ML-r2SCAN+rVV10 gives the (010) surface of Fe2Pt7 (space group Pnna) an electron work function of 5.31 eV.
ML-r2SCAN+rVV10 gives iron(110) deposited on orthorhombic perovskite-structured sodium tantalate (120) (remark: this method failed a lab check) a work of separation of 1.42 J/m².
ML-HSE06 hybrid DFT gives Ta<sub>3</sub>ZnTe<sub>6</sub>Au<sub>2</sub> (space group #123) an estimated bandgap of 0.00 eV.
ML-r2SCAN+U predicts that NiPuTeO<sub>6</sub> (0001) (space group #163) has a specific surface energy of 0.82 J/m².